Estimates, from a fitted model

Columns: ML-estimated formation energy [eV atom⁻¹]; ML-estimated linear thermal expansion coefficient [10⁻⁶/K]; ML-estimated bulk modulus B [GPa]; ML-estimated melting point [K]; ML-estimated H_V [GPa]
As3 Rb1 -0.28, 30.7, 13.1, 757, 1.65
Co2 O1 -0.69, 12.2, 163, 1550, 4.58
B2 Eu1 [I4/mmm] -0.44, 9.6, 115, 2221, 10.8
NaFe0.1Ho0.9F4 -3.81, 17.0, 68, 1094, 2.51
Bi1 Co1 0.10, 13.6, 107, 1178, 3.86
Dy3 Li1 -0.03, 16.3, 32.6, 1095, 0.69
samarium orthoantimonate -2.66, 7.3, 157, 2006, 7.0
Gd1 O24 Sc15 -3.95, 8.5, 185, 2546, 11.4
Rh1 Ta1 -0.49, 8.7, 244, 2579, 3.74
O2 Pt1 Zn1 -1.09, 7.0, 195, 1656, 6.5
O13 Rb1 Ta5 -3.03, 5.7, 150, 1889, 8.2
Sr4Nb4IrO16 -2.90, 9.4, 109, 1811, 6.1
silver(I) tellurate -0.75, 12.3, 80, 982, 2.74
Br15 Co3 Cs6 Ho1 -1.64, 31.9, 14.4, 879, 0.86
Br1 Mg3 N3 Sr2 -1.13, 12.7, 73, 1615, 5.3
Br1 Cl3 Rb2 -1.53, 43.7, 11.4, 513, 0.347
Al2Cd3O6 -2.23, 7.4, 149, 1652, 6.7
Ge1 O4 Sn1 -1.96, 4.7, 223, 1726, 14.0
rhodium(II) oxide [Pm-3m] -0.65, 7.1, 240, 1585, 7.9
Ca4V2Sn3F30 -3.19, 12.2, 34.5, 798, 2.46
Cu1 O3 Y1 -2.34, 9.0, 137, 1744, 8.2
Al11 S4 -0.47, 14.2, 72, 1152, 2.84
Cs12 S13 Sb4 [I-43m] -1.15, 28.9, 14.1, 940, 0.72
Fe3 Rh1 -0.08, 10.2, 160, 1643, 2.92
N3 Ru1 0.52, 9.7, 116, 884, 13.3
Co1 La2 S5 Sn1 -1.57, 14.5, 66, 1535, 2.73
F7 Ge1 Y1 [P21] -3.46, 15.0, 43.1, 891, 3.57
Ce3 Si1 -0.49, 11.7, 37.7, 1270, 1.87
O4 Sb1 Y1 -2.70, 7.5, 158, 2086, 6.8
Gd3 In7 -0.56, 16.8, 61, 1451, 1.76
Br1 Fe3 O4 -1.50, 11.0, 65, 1385, 5.1
CeMn4Ga8 -0.31, 16.0, 91, 1219, 5.7